Surrogate-model predictions

Si, substitutional Cu atom complexed with a N interstitial
functional: ML-DFT-HSE06
binding energy E_b for (Cu_Si-N_i)′ from Cu_Si′ + N_i^× (energy released on pairing): 1.53 eV

zinc-blende BN, interstitial Pd (Pd_i) diffusion, neutral
functional: ML-estimated DFT-r2SCAN
migration barrier: 1.31 eV

monoclinic HfO2 [P2_1/c, monoclinic], N interstitial complexed with a vanadium interstitial
functional: ML-DFT-HSE06
binding energy E_b for (N_i-vanadium_i)^••••• from N_i^•• + vanadium_i^••• (energy released on pairing): -1.08 eV

β-Si3N4 [P63/m], Ti on Si's site next to Zr on Si's site
functional: surrogate DFT-HSE06
binding energy E_b for neutral defects (energy released on pairing): 0.09 eV

AsGa, Sn replacing Ga complexed with a Co interstitial
functional: ML-predicted DFT-HSE06
remark: shallow levels aren't counted
(0/2+) charge transition level above the VBM: 1.22 eV

anatase O2Ti [I4_1/amd, tetragonal], Be replacing Ti complexed with Fe replacing Ti
functional: surrogate DFT-HSE06
binding energy E_b for neutral defects (energy released on pairing): 0.58 eV

4H-CSi [P6_3mc, hexagonal], Se replacing C complexed with Te replacing C
functional: ML-DFT-HSE06
remark: shallow levels aren't counted
(+/2+) charge transition level above the VBM: 2.34 eV

tetragonal O2Zr, interstitial N (N_i) diffusion, -1 charge state
functional: ML-estimated DFT-r2SCAN
migration barrier: 1.13 eV

alpha-quartz O2Si, Al replacing Si complexed with Ba replacing Si
functional: ML-DFT-HSE06
remark: shallow levels aren't counted
(-/0) charge transition level above the VBM: 2.02 eV

zinc-blende Si0.5Ge0.5 [F-43m, cubic], Ag replacing Si complexed with P replacing Ge, modeled as an ordered alloy
functional: ML-estimated DFT-HSE06
remark: shallow levels aren't counted
(0/+) charge transition level above the VBM: 0.03 eV

Cu [Fm-3m], Zn migration by the vacancy mechanism, fcc, on Cu's site, paired with a vacancy of Cu
functional: estimated DFT-r2SCAN
migration barrier: 0.82 eV

InP, Ga replacing In complexed with Hf replacing In
functional: ML-DFT-HSE06
binding energy E_b for (Ga_In-Hf_In)^• from Ga_In^× + Hf_In^• (energy released on pairing): -0.01 eV